formula; symmetry; theory; no(589 nm)
MnMg6ZnO8; P4/mmm; ML-r2SCAN+U shifted to the HSE06 gap; 1.8
HoYCF2; P3m1; ML-r2SCAN shifted to the HSE06 gap; 3.1
In2CS; I-42d; ML-r2SCAN shifted to the HSE06 gap; 3.0
MoK2GeO6; P4_2/m; ML-r2SCAN shifted to the HSE06 gap; 1.9
Sb2O4Se; P42/nmc; ML-r2SCAN shifted to the HSE06 gap; 2.5
SnNa2F6; P-3m1; ML-r2SCAN shifted to the HSE06 gap; 1.4
CuFe3B9IO17; P4/ncc; ML-r2SCAN shifted to the HSE06 gap; 1.9
Pt3P2Se8; P-3m1; ML-r2SCAN shifted to the HSE06 gap+SOC; 3.4
FeMnAsO6; P4_2nm; ML-r2SCAN+U shifted to the HSE06 gap; 2.6
CuLu2O4; P4/ncc; ML-r2SCAN shifted to the HSE06 gap; 2.2
CrCoS3; R-3; ML-r2SCAN+U shifted to the HSE06 gap; 4.6
Pb2(SH)2ICl; P3m1; ML-r2SCAN shifted to the HSE06 gap; 2.6
ThBi2CaO6; R3; ML-r2SCAN shifted to the HSE06 gap; 2.3
PuTl2KBr6; R3; ML-r2SCAN+U shifted to the HSE06 gap; 1.8
LaCrSnO6; P-31c; ML-r2SCAN+U shifted to the HSE06 gap; 2.7
Na2NpTe3Rh3Br9; P3m1; ML-r2SCAN+rVV10 shifted to the HSE06 gap; 3.0
ZrSrLa2O6; R-3; ML-r2SCAN shifted to the HSE06 gap; 2.0
SnTiNi2O6; R3; ML-r2SCAN+U shifted to the HSE06 gap; 2.2
Pu3CeLi4Te8; R-3m; ML-r2SCAN shifted to the HSE06 gap; 3.0
BaCd2P2O8; P-3; ML-r2SCAN+U shifted to the HSE06 gap; 1.6
Ba(BH4)2; I-42d; ML-r2SCAN shifted to the HSE06 gap; 1.7
B2GaAs3; I-4m2; ML-r2SCAN+rVV10 shifted to the HSE06 gap; 3.5
TbHSe; P6_3/mmc; ML-r2SCAN shifted to the HSE06 gap; 3.0
W2Ag4CuLa3O17; R-3; ML-r2SCAN shifted to the HSE06 gap; 2.8
PbBaB2O6; R-3c; ML-r2SCAN shifted to the HSE06 gap+SOC; 2.0
Sc2CuO4; I4cm; ML-r2SCAN shifted to the HSE06 gap; 2.2
PuMn3P6Te2O24; R3; ML-r2SCAN+U shifted to the HSE06 gap; 1.9
LaNaTe2; R-3m; ML-r2SCAN+rVV10 shifted to the HSE06 gap; 2.9
CuGaAl2As2S2; P-4m2; ML-r2SCAN shifted to the HSE06 gap; 3.0
NZP-type NaZr2As3O12; -; ML-r2SCAN shifted to the HSE06 gap; 1.7
CuYLa9Ba2O18; P6_3/m; ML-r2SCAN shifted to the HSE06 gap; 2.0
W2CrFrO8; P-3m1; ML-r2SCAN+U shifted to the HSE06 gap; 1.8